Rough figures, taken from calculations and perturbed at random.

With approximate r²SCAN+rVV10 with HSE06 band edges, the conduction band offset of PbI$_{2}$ with respect to Sb$_{2}$Te$_{3}$ for a PbI$_{2}$/Sb$_{2}$Te$_{3}$ van der Waals heterostructure is 0.64 eV.
The association energy (($\mathrm{Na_{Zn}}$-$\mathrm{Na_{Zn}}$) (q = -1) from $\mathrm{Na_{Zn}}$ (q = -1) + $\mathrm{Na_{Zn}}$ (q = -1) + h⁺, energy released on pairing) obtained with approximate hybrid DFT (HSE06) for a Na–Na defect pair ($\mathrm{Na_{Zn}}$–$\mathrm{Na_{Zn}}$) in wurtzite zinc monoxide (P6$_{3}$mc, No. 186) (remark: a level of Na_Zn may be missing) is 0.23 eV.
Approximate r²SCAN+rVV10 with HSE06 band edges predicts the valence band offset of arsenene with respect to CdPSe$_{3}$ for a CdPSe$_{3}$/arsenene van der Waals heterostructure (remark: this method failed a lab check: barrier for holes) to be 0.8 eV.
Checked the approximate DFT (r2SCAN) migration energy (E$_{m}$) for three-dimensional transport for migration of the Zr interstitial in boron nitride (BN) (F-43m, No. 216, zinc-blende, +4 charge state) (remark: In r2SCAN a form with the displaced host atom further from the guest, or the host further rearranged, lies up to 0.6 eV below the lowest compact form) and got 3.82 eV.
In this work, the conduction band offset of GaAs with respect to In$_{0.0625}$Al$_{0.75}$Ga$_{0.1875}$As$_{0.75}$P$_{0.25}$ for the In$_{0.0625}$Al$_{0.75}$Ga$_{0.1875}$As$_{0.75}$P$_{0.25}$/GaAs interface on a (001) GaAs substrate at the approximate HSE06+SOC level is about -0.20 eV.
Next is a solid solution of silver in ruthenium at a temperature of 550 K, where approximate DFT (r2SCAN) puts the segregation free energy at grain boundaries (ΔF$_{seg}$) at -0.69 eV.
The approximate hybrid DFT (HSE06) result for the transition level (0/2-) below E$_{c}$ of F on O's site next to N on O's site in α-quartz GeO2 (P3121) (remark: F_O–N_O(0) has rearranged away from the named sites; at or just beyond a band edge in HSE06) is about -0.1 eV.
Our approximate r²SCAN+rVV10 with HSE06 band edges estimate of the conduction band offset of WTe$_{2}$ with respect to MoTe$_{2}$ for WTe2 on MoTe2 is -0.4 eV.
In the approximate hybrid DFT (HSE06) description of a vacancy–Ti defect pair ($\mathrm{Va_{Hf}}$–$\mathrm{Ti_{Hf}}$) in o-hafnium(IV) oxide (Pca2$_{1}$, No. 29) (remark: the host may rearrange around Ti_Hf–v_Hf(0); the host may rearrange around Ti_Hf–v_Hf(-1); Ti_Hf–v_Hf can rearrange into a lower defect), the acceptor level (0/-) below E$_{c}$ is 4.80 eV.
